{"compound": "In7C2OIr12", "space_group": "P-1", "method": "ML-hybrid DFT (HSE06)", "predicted bandgap [eV]": 0.00}
{"compound": "Pm-3m NdHg(111) on a Fm-3m PbF2(111) substrate", "method": "ML-r2SCAN+rVV10", "remark": "this method failed a lab check", "work of separation per unit area [J m-2]": 1.55}
{"compound": "amorphous Si84Ta16 oxynitride with 9% N", "method": "ML-DFT (r2SCAN)", "remark": "a learned potential made the glass", "predicted energy gap including band tails [eV]": 3.04}
{"compound": "Zn solute in Ag at 400 K", "method": "ML-DFT (r2SCAN)", "ΔG_seg at grain boundaries [eV]": -0.13}
{"compound": "Ta4As3", "space_group": "C2/m", "method": "ML-r2SCAN+rVV10", "remark": "without LO-TO splitting", "highest phonon wavenumber at q = 0 (without LO–TO splitting) [cm^-1]": 273}
{"compound": "AgCd2GaSe4", "space_group": "I-42m", "system": "Cu at an interstitial site (Cu_{i})", "method": "ML-hybrid DFT (HSE06)", "remark": "further charges may be stable", "ε(+/0) − Ev [eV]": 1.45}
{"compound": "I-42d CdGeAs2(110) on Fm-3m CaS(100), fit 2", "method": "ML-r2SCAN+rVV10 with HSE06 band edges", "valence band offset ΔEv (positive if lower in CaS) [eV]": 1.43}
{"compound": "Sr2Au7Ge", "space_group": "P-4m2", "method": "ML-DFT (r2SCAN)", "predicted bandgap [eV]": 0.00}